Estimates, from a fitted model

# ML-estimated Vickers hardness H_V [gigapascals]; ML-estimated thermal conductivity [W/m·K]; ML-estimated Debye temperature Θ_D [K]; ML-estimated rigidity modulus [GPa]; ML-estimated incompressibility [GPa]
La0.1Ho2.9NbO7 (C2221, #20) is 8.9, 0.98, 440, 78, 140
Eu2Cu6Ge5 is 4.36, 22.0, 280, 43.0, 80
Zr2SnAl is 5.5, 18.9, 320, 52, 100
Al(PdO)2 is 8.0, 53, 410, 74, 200
Mn3.96Ni0.04O is 7.3, 7.1, 430, 69, 120
Sm5Bi3 is 2.15, 2.28, 180, 29.4, 56
ordered Rb0.5K1.5O is 0.97, 1.68, 250, 12.6, 31
CeCr2Si2 is 6.1, 6.8, 390, 61, 100
PrIr3Ge7 is 7.3, 3.12, 310, 71, 150
Ti2.75Zr0.25SiC2 is 4.34, 31.4, 760, 139, 180
AgPt4Au is 2.02, 53, 240, 62, 220
Si0.6Au0.4 is 5.0, 28.8, 290, 43.0, 120
S4PbTe3 is 0.99, 0.87, 170, 13.7, 25
Fe2.01Mn0.0285Co0.0015Mo2.98O8 is 6.2, 4.80, 440, 55, 140
B3N2 is 39.2, 71, 1300, 188, 220
NaAsCl2O4 is 1.28, 1.65, 230, 9.9, 18